compound	symmetry	case	functional	remark	result
Ca2NiMoO6	P21/c	-	ML-r²SCAN+U, with HSE06's ε∞	-	static dielectric constant 21.8
Cu2 Hg1 O3 S1 Si1(001)	Cm	-	ML-DFT-r2SCAN	-	surface energy 0.39 J/m2
Cu2BeSnS4	I-42m	neutral Sn vacancy, Sn-rich	ML-DFT-r2SCAN	-	formation energy 3.21 eV
ZrZnAl2	P4/mmm	-	ML-DFT-r2SCAN	-	shear modulus 88 GPa
ZnO(101̄0)–VSn₂ interface	-	-	ML-r²SCAN with HSE06 band edges	this method failed a lab check	electron barrier -0.13 eV
O13 Po1 Rb4 Sc6	P4₂/m	-	ML-DFT-r2SCAN	-	formation energy -2.98 eV/atom
Bi2 Gd4 Lu4 O15	Pma2	-	ML-r²SCAN+rVV10	-	formation energy -3.32 eV/atom
hexagonal BN(0001)/AlInN₂(100) [wurtzite (11-20)] heterointerface, lattice match 3	-	-	ML-r²SCAN+rVV10 with HSE06 band edges	-	valence offset (film less substrate) -0.70 eV
Hf1 S4 Te1	C2/m	-	ML-r²SCAN+rVV10	-	electron effective mass 0.39 m_e
Ca1 La4 P4 S4 Sr3	Pc	-	ML-DFT-HSE06	-	predicted band gap 1.17 eV
MgF₂(110)/BiScO₃(010) heterointerface	-	-	ML-r²SCAN+rVV10 with HSE06 band edges	-	valence offset (film less substrate) -3.37 eV
Bi2 F12 Mg1	P1̄	-	ML-DFT-HSE06	-	electronic permittivity 2.32